Surrogate-model predictions for materials that may not exist (not simulated directly)

Ta in Al at 750 K
functional: ML-r²SCAN
grain boundary segregation free energy: -0.31 eV